Approximate values from a learned model for possibly hypothetical materials:

Sc3ZrC2Te2(11-20) surface in P3m1, trigonal by ML-RPBE → RPBE adsorption energy of CO -1.57 eV
anti-ThCr2Si2-type Gd2BiO2(101) on tetragonal AgAlSe2(101) by ML-r2SCAN+rVV10 with HSE06 band edges (remark: this method failed a lab check; 4f levels left out) → electron Schottky barrier 0.63 eV
HfSi5N8 in C2/m, monoclinic by ML-G0W0 with spin-orbit coupling → predicted electronic band gap 4.08 eV
Cd(0001) on Zr-ended Zr2SnC(0001) (211 MAX structure) by ML-r2SCAN+rVV10 (remark: this method failed a lab check) → ideal work of separation 2.85 J m-2
Tl2ZrO3 in Cmcm, orthorhombic by ML-r2SCAN meta-GGA → predicted electronic band gap 2.24 eV
TaB on Cd2SeTe(001) by ML-r2SCAN with HSE06 band edges (remark: this method failed a lab check) → electron Schottky barrier 0.09 eV
CsCl-type TbZn(100) on trigonal BaMg2Sb2(10-11), lattice match 2 by ML-r2SCAN+rVV10 with HSE06 band edges (remark: this method failed a lab check; 4f levels left out) → electron Schottky barrier 0.12 eV
non-crystalline Si-Al-Y-O (cation ratio Si:Al:Y = 50:36:14) by an ML model of a learned potential → ρ 2.84 g/cc
yavapaiite-type BaHf(PO4)2, barium–hafnium anti-site defect pair, charge: 0 by ML-r2SCAN meta-GGA → E_f (close antisite pair) 4.96 eV
YAl4N5(10-10) surface in P6_3mc, hexagonal by ML-r2SCAN meta-GGA → valence band maximum below the vacuum level 4.14 eV
non-crystalline indium-nitrogen (77 at.% In and 23 at.% N, 2.725 g/cc) by ML-r2SCAN+rVV10 (remark: a learned potential made the glass) → per-atom formation energy 0.05 eV/atom
Mg3Pr22C8F40 in P-1, triclinic by ML-r2SCAN+rVV10 → bulk modulus 91 GPa